ML-r²SCAN predicts that a-SiYON (25.7 at.% Si, 11.5 at.% Y, 50.8 at.% O and 11.9 at.% N) (remark: a learned potential made the glass) has an energy of formation per atom of -2.79 eV atom⁻¹. ML-r²SCAN predicts that amorphous Sr56Al28As16 oxide (remark: a learned potential made the glass) has an energy of formation per atom of -2.99 eV atom⁻¹. ML-r²SCAN+D3 predicts that a-Te-Si-As (18 at.% Si and 11 at.% As, balance Te) (remark: a learned potential made the glass) has an energy of formation per atom of 0.06 eV atom⁻¹. ML-r²SCAN gives amorphous Si59Al36Sr5 oxynitride with 40% N (remark: a learned potential made the glass) an energy of formation per atom of -2.19 eV atom⁻¹. ML-r²SCAN predicts that a-SiTaLaON (19.5 at.% Si, 9.9 at.% Ta, 3.6 at.% La, 62.2 at.% O and 4.7 at.% N) (remark: a learned potential made the glass) has an energy of formation per atom of -2.86 eV atom⁻¹. ML-r²SCAN predicts that amorphous aluminum yttrium silicon oxide (Al₀.₄₇Y₀.₄₃Si₀.₁O₁.₅₅) (remark: a learned potential made the glass) has an energy of formation per atom of -3.41 eV atom⁻¹. ML-r²SCAN predicts that a-TiSiTaON (20.2 at.% Ti, 8.5 at.% Si, 5.5 at.% Ta, 55.3 at.% O and 10.5 at.% N) (remark: a learned potential made the glass) has an energy of formation per atom of -2.58 eV atom⁻¹. ML-r²SCAN predicts that a-SiYTaON (19.7 at.% Si, 15.1 at.% Y, 3 at.% Ta, 47.2 at.% O and 14.9 at.% N) (remark: a learned potential made the glass) has an energy of formation per atom of -2.80 eV atom⁻¹. ML-r²SCAN gives a-SiLaZrON (24 at.% Si, 12 at.% La, 2.7 at.% Zr, 41.1 at.% O and 20.2 at.% N) (remark: a learned potential made the glass) an energy of formation per atom of -2.57 eV atom⁻¹. ML-r²SCAN+D3 predicts that a-Ga-Ge-Se-S (30 at.% Ge, 24 at.% Se and 7 at.% S, balance Ga) (remark: a learned potential made the glass) has an energy of formation per atom of -0.32 eV atom⁻¹. ML-r²SCAN+D3 gives a-Se-Si-Te (24 at.% Si and 18 at.% Te, balance Se) (remark: a learned potential made the glass) an energy of formation per atom of -0.25 eV atom⁻¹. ML-r²SCAN predicts that amorphous Si66La22Al12 oxide (remark: a learned potential made the glass) has an energy of formation per atom of -3.13 eV atom⁻¹. ML-r²SCAN+D3 gives a-Te-Ga-Se (6 at.% Ga and 6 at.% Se, balance Te) (remark: a learned potential made the glass) an energy of formation per atom of 0.05 eV atom⁻¹. ML-r²SCAN+D3 predicts that a-Te-Se-Ge (9 at.% Se and 9 at.% Ge, balance Te) (remark: a learned potential made the glass) has an energy of formation per atom of 0.09 eV atom⁻¹. ML-r²SCAN+D3 predicts that a-Se-Ge-Sb-Te (20 at.% Ge, 15 at.% Sb and 5 at.% Te, balance Se) (remark: a learned potential made the glass) has an energy of formation per atom of -0.17 eV atom⁻¹. ML-r²SCAN+D3 predicts that a-As-S-Se-Si (28 at.% S, 14 at.% Se and 10 at.% Si, balance As) (remark: a learned potential made the glass) has an energy of formation per atom of -0.13 eV atom⁻¹.